Learned estimates of DFT results for known or invented materials

formula, theory, shortest interatomic distance across the interface [Å]
Pm-3m TbMg(100) on top of Cm B4C(010), ML-r2SCAN+rVV10, 2.3
P63/mmc Mg(10-10) on Pm-3m Cu3Au(100), ML-r2SCAN+rVV10, 2.5
Pm-3m FeNi3(100) on Pnma TaVO5(100), ML-r2SCAN+rVV10, 1.9
I41/amd Sn(101) on F-43m BP(111)B, ML-r2SCAN+rVV10, 2.4
P63mc AlN(11-20) on P63/mmc Pt2B(0001), ML-r2SCAN+rVV10, 2.1
Pbam Pb3O4(100) on top of Pm-3m CsPbF3(100), ML-r2SCAN+rVV10, 2.4
P21/m TaSe3(001) on Ibam SiS2(110), ML-r2SCAN+rVV10, 3.4
P21 Te2O5(100) on top of I-43d Bi4Si3O12(110), ML-r2SCAN+rVV10, 1.9
"Im-3m Nb(111) on top of P4/mmm CuAu(101), lattice match 4", ML-r2SCAN+rVV10, 2.6
I4/mmm Sr3Ti2O7(001) on Fm-3m YN(100), ML-r2SCAN+rVV10, 2.4
"P6/mmm NbAu2(11-20) on top of Aea2 Si2CN4(100), lattice match 2", ML-r2SCAN+rVV10, 2.0
"Fm-3m LiF(100) on top of R3m GeTe(11-20), lattice match 2", ML-r2SCAN+rVV10, 3.1
Fm-3m CaSe(100) on Fd-3m CoAl2O4(111), ML-r2SCAN+rVV10, 2.2
P21/m HfSe3(001) on P-3m1 SnSe2(0001), ML-r2SCAN+rVV10, 3.7
"Im-3m Mo(110) on P4/mmm PdHg(101), fit 2", ML-r2SCAN+rVV10, 2.7
Fm-3m PbF2(110) on top of Pmn21 Cu2CdSiSe4(010), ML-r2SCAN+rVV10, 2.1